* Y₃Ir₂Zn₃ in P6̄2m: ML-DFT-r2SCAN plasma energy 3.95 eV
* (001)-oriented C₁₀H₈CuN₂O₆V₂ surface in P1̄: an ML model of the study of adsorption in HSE06 (starting from r²SCAN's structures) hybrid-DFT (HSE06) adsorption energy for *F 1.10 eV
* ML BiOI/Sb(011̄2): ML-r²SCAN+rVV10 with HSE06 band edges (remark: this method failed a lab check) E_c − E_F at the interface -0.31 eV
* amorphous Si81P10Al9 oxide: ML-r²SCAN+rVV10 (remark: a learned potential made the glass) elastic modulus (E) 67 GPa